# Estimates from a network trained on simulations for real and hypothetical materials

[ML-r²SCAN] crystalline Ir3Cu gate electrode on HfSiO4 (remark: a learned potential made the glass; this method failed a lab check): EWF = 5.26 eV